Ba2Sr3CaCdS7 (P31m, No. 157) / ML-r2SCAN+rVV10 / K/μ 1.83